ML-G0W0 with spin-orbit coupling predicts that TiCdAl2As4 (space group I-4) has an estimated VBM–CBM gap of 1.59 eV. ML-hybrid DFT (HSE06) gives melt-quenched amorphous 53.7La2O3–37.4SiO2–8.9Sc2O3 (mol%) (remark: a learned potential made the glass) an estimated band gap (tail states included) of 5.24 eV. ML-r2SCAN with HSE06 band edges gives Lu on Ti's site in SrTiSiO5 (space group C2/c) (in the growth that favours it most) (remark: further charges may be stable) a defect formation energy E^f for a mid-gap Fermi level of 1.09 eV. ML-r2SCAN on a learned potential's paths predicts that V_Pd migration in NbMoPd6 (space group C2221) (path: the easiest) has a migration barrier of 1.13 eV. ML-r2SCAN+rVV10 with HSE06 band edges predicts that monolayer BiOI on VTe2 (remark: this method failed a lab check) has an n-type SBH of 0.05 eV. ML-DFT (r2SCAN) predicts that UPdGa (space group P-62m) has a B0 of 107 GPa. ML-DFT (r2SCAN) predicts that Li4Ca8Sc2Zn15In (space group P4/mmm) has an ωp of 4.58 eV. ML-r2SCAN+rVV10 predicts that 1L SnSe2/Cu (110) has an energy per unit area to separate the interface into unrelaxed slabs of 3.69 J/m^2. ML-DFT (r2SCAN) predicts that a (001) slab of Ti3Zn6N4O6 (space group Cm) (from the bulk band edges) has an IP of 5.54 eV. ML-hybrid DFT (HSE06) gives a (10-14) slab of Sr3In4O9 (space group R32) (from the bulk band edges) an IP of 5.66 eV. ML-r2SCAN with HSE06's shift predicts that amorphous P58Co42 oxynitride with 28% N (remark: a learned potential made the glass; this method failed a lab check) has an estimated Tauc gap energy ET of 4.21 eV. an ML model of a dielectric-dependent hybrid with spin–orbit coupling predicts that the β-In0.25Ga1.75O3/β-Al1.25In0.25Ga0.5O3 interface (substrate: β-Al0.75In0.5Ga0.75O3(010)) (remark: this method failed a lab check) has a conduction band lineup (second layer measured from the first layer) of 0.92 eV. ML-HSE06 with spin–orbit coupling gives the In0.4375Ga0.5625As/In0.3125Al0.1875Ga0.5As interface (substrate: GaAs(110)) (remark: this method failed a lab check) a conduction band lineup (second layer measured from the first layer) of 0.26 eV. ML-r2SCAN+rVV10 with HSE06 band edges predicts that a tetragonal TiGa3 (101) contact to monoclinic Sr2B2O5 (001) (remark: this method failed a lab check) has an n-type SBH of 1.69 eV. ML-r2SCAN+U predicts that Mg7PtMo16O32 (space group Fmm2) has a CBM effective mass of 6.3 mₑ. ML-DFT (r2SCAN) predicts that Na3Ni2As3S10 (space group P2/c) has an effective mass (holes) of 5.2 mₑ.